Values estimated by a neural network for real and hypothetical materials (not first-principles results).

ML-r2SCAN+rVV10 run on Rb₃Tl₃Te₂Se (101̄3) surface (#186) finished: specific surface energy = 0.3 J/m^2
ML-r²SCAN run on Cd₃Si on top of HfO₂ (remark: a learned potential made the glass) finished: work of separation with slabs frozen at the interface geometry = 0.9 J/m^2
ML-r²SCAN run on CsRb3Gd4Be4Te12 (P21) finished: rigidity modulus = 14 GPa
ML-r²SCAN run on LaPdZnSi₂ (100) surface (#129) finished: work function Φ = 4.0 eV
ML-r2SCAN with HSE06 band edges run on BeSiAsP (#9), Se incorporated on the P sublattice (SeP) (remark: further charges may be stable) finished: transition level ε(0/+) measured from the VBM = 1.6 eV
ML-r²SCAN run on Gd₂Si₇Se₁₅O₄₈ (#107) finished: rigidity modulus = 33 GPa
ML-r2SCAN+U run on Fe2CuPtO6 (P21/c) finished: formation energy = -1.2 eV per atom
ML-r2SCAN+rVV10 run on amorphous Mg39Ta37Al24 oxide (remark: a learned potential made the glass) finished: formation energy relative to the pure elements = -3.1 eV per atom
ML-r²SCAN run on MgPdTeO6 (P312) finished: formation energy = -1.3 eV per atom
ML-r2SCAN+rVV10 run on glassy C₁₈Sb₅₃H₂₉ (ρ = 2.373 g/cm³) (remark: a learned potential made the glass) finished: formation energy relative to the pure elements = 0.2 eV per atom
ML-HSE run on LiPrO₂ (#14), F incorporated on the O sublattice (FO) (remark: further charges may be stable; 4f levels left out) finished: transition level ε(0/+) measured from the VBM = 4.6 eV
ML-HSE run on glassy 57SiO₂-29SrO-7.5Al₂O₃-6.5TiO₂ (mol%) (remark: a learned potential made the glass) finished: estimated E_gap (incl. tail states) = 4.9 eV
ML-r²SCAN run on amorphous Si66Al28Ti6 oxynitride with 32% N (remark: a learned potential made the glass) finished: energy of formation (E_form) = -2.3 eV per atom
ML-r2SCAN+U run on RbMn₃AlO₈ (#8) finished: rigidity modulus = 61 GPa
ML-r2SCAN with HSE06 band edges run on YAgOS (#225), S vacancy (VS) (remark: further charges may be stable) finished: transition level ε(-/0) measured from the VBM = 2.3 eV
ML-r2SCAN+rVV10 run on glassy 80BaO-20WO₃ (mol%) (remark: a learned potential made the glass) finished: density (d) = 5.8 g cm⁻³
ML-r²SCAN run on CsFrBa₂Zr₂Nb₂O₁₂ (#62) finished: incompressibility = 96 GPa
ML-r2SCAN+rVV10 run on glassy 79TiO₂-21SrO (mol%) (remark: a learned potential made the glass) finished: formation energy relative to the pure elements = -3.4 eV per atom
ML-r²SCAN run on NiAl₆TiTe₁₂ (#2) finished: estimated E_gap = 0.3 eV
ML-r²SCAN run on Ti8MoSi2 (C2/m) finished: plasma energy = 1.7 eV
ML-r2SCAN+rVV10 with HSE06 band edges run on Ta(110)/1L-BiOI contact (remark: this method failed a lab check) finished: barrier height ΦBn = -0.6 eV
ML-r2SCAN with HSE06 band edges run on Ti₅Sn₃/3C-SiC(100) stack (remark: this method failed a lab check) finished: barrier height ΦBn = 0.3 eV
ML-r²SCAN run on TaRuAs (F-43m) finished: electronic dielectric constant = 18
ML-r²SCAN run on glassy Ca₅₁B₂₅Si₁₈Zr₆ (remark: a learned potential made the glass) finished: formation energy relative to the pure elements = -0.2 eV per atom
ML-r2SCAN+rVV10 run on amorphous Ga13In77Se10 (remark: a learned potential made the glass) finished: density (d) = 6.3 g cm⁻³
ML-r2SCAN+rVV10 with HSE06 band edges run on CuAlS₂(110) grown on CuGaSe₂(110) finished: valence band lineup (CuAlS₂ measured from CuGaSe₂) = -0.6 eV
ML-r²SCAN run on Mn₃Te₈ (#148) finished: rigidity modulus = 20 GPa
ML-r²SCAN run on Ru2Si on GaAs(001) finished: interface energy E_int = 1.1 J/m^2
ML-r²SCAN run on CdPdAs4O12 (P-31m), neutral O vacancy, O-rich finished: ΔEf = 3.6 eV
ML-r²SCAN run on NbPt₂/Si(111) stack, with S segregation finished: interface energy E_int = -0.1 J/m^2
ML-r2SCAN+rVV10 run on bilayer NbO₂Cl (remark: this method failed a lab check) finished: W_sep = 0.26 J/m^2
ML-r2SCAN, quasi-harmonic to first order run on Y₄ZrSb₅ (#189) finished: mean linear thermal expansion coefficient at 300 K from r2SCAN = 10 ppm/K